## Li5AsO5 [C2/m], O vacancy
ML-hybrid DFT (HSE06) results
remark: further charges may be stable
(0/−) acceptor level above the valence band: 4.24 eV